Surrogate-model predictions

Rh(111)–VB(111) (CrB type) interface / ML-predicted r2SCAN+rVV10 (remark: this method has passed no lab check, and failed one on pairs that react) / W$_{sep}$: 5.1 J/m2
tetragonal BaSrTi$_{2}$O$_{6}$(110) [perovskite (100)] on top of post-perovskite CaPtO$_{3}$(010) / ML-predicted r2SCAN+rVV10 / W$_{sep}$: 1.5 J/m2
body-centered cubic Ra(110) on top of cubic ZrRu(100) / ML-predicted r2SCAN+rVV10 / W$_{sep}$: 2 J/m2
tetragonal Ti$_{2}$N(111) on top of cubic GaAs(100) / ML-predicted r2SCAN+rVV10 (remark: this method failed a lab check: work of separation) / W$_{sep}$: 2.9 J/m2